Crystal; Symmetry; System; Theory; Remark; Result
LaSm3Gd2O9; Cmcm; at 300 K; ML-r2SCAN; -; lattice part of the thermal conductivity along c 4.2 W/mK
BaAg4Cd; Cmmm; -; ML-r2SCAN; -; Debye velocity 1.79 km s⁻¹
EuV2C6; Immm; -; ML-r2SCAN; -; stiffness coefficient c33 333 GPa
Mo7As4P4Ru; P-1; -; ML-r2SCAN+rVV10; -; volume magnetization μ_0M 0.012 T
PuRhB4; Pbam; -; ML-r2SCAN; -; largest intraband plasma frequency 1.62 eV
Pt2Si3(0001) [P6_3/mmc] with a TaRu(101) [P4/mmm] overlayer; -; -; ML-r2SCAN+rVV10; -; contact potential difference 0.24 eV
ZnMn3F8; C2/m; -; ML-r2SCAN+U; -; energy by which FM order is favored over the best competing order -7 meV per magnetic atom
Ba21Cr2Ni3Se2Br38; R-3; -; ML-r2SCAN+rVV10 shifted to the HSE06 gap; -; 589 nm refractive index 1.92
Y6Si2AsSe3; C2/m; -; ML-r2SCAN; -; volume-specific absorption cross-section σ_abs/V of a small sphere in H₂O (700–1350 nm) 6.17 μm²/μm³
SnUO4; I41/amd; -; ML-HSE06; -; volume 13.0 Å³/atom
Zr3Ni2S6; P2_1; -; ML-HSE06; -; estimated minimum direct energy gap 0.80 eV
MnP3H8C2S2N3; P2_1/c; -; ML-r2SCAN+rVV10 shifted to the HSE06 gap; -; 589 nm refractive index 1.97
K2Ga2O(OH)6; Aea2; -; ML-r2SCAN with spin–orbit coupling; -; SOC-corrected r2SCAN band gap 4.60 eV
Mg2VI6; C2/m; -; ML-r2SCAN+U+rVV10; -; energy of the next same-spin conduction band above the lowest conduction band 0.04 eV
BaRu(CO3)F2; P6_3/m; at 300 K; ML-r2SCAN; -; constant-volume heat capacity 2.28 MJ/(m³ K)
ZnPBO4; I-4; -; ML-r2SCAN+U shifted to the HSE06 gap; -; direct optical absorption coefficient α at λ = 589 nm 0.0 per μm
Pd4Sb4Bi; P4_2/m; -; ML-r2SCAN; -; speed of sound (longitudinal) 3.67 km s⁻¹
Cs6Sr3Cu5As3F17; P3m1; -; ML-r2SCAN; -; density of states at the Fermi energy 0.113 per eV per atom
CuZn(110) on ZnF2(100) (rutile structure); -; -; ML-r2SCAN+rVV10; this method failed a lab check; contact angle θ 133 degrees
TlCrO(AsO4)Cl; P4/nmm; -; ML-r2SCAN+U and HSE06; -; sum of infrared (IR) band intensities 5357 km/mol
La6MnZn4NiSn2Rh4; P2_1/m; -; ML-r2SCAN; -; ε″ (interband, 0.5 eV) 68
Na3CrF8; I-42m; -; ML-r2SCAN+U; -; energy of the next same-spin conduction band above the lowest conduction band 0.90 eV
Sr2ZnSiS5; Cmc2_1; -; ML-r2SCAN; -; B/G ratio 1.89
Pd4In; I4/m; -; ML-r2SCAN; -; imaginary part of the dielectric constant at a wavelength of 633 nm 18.5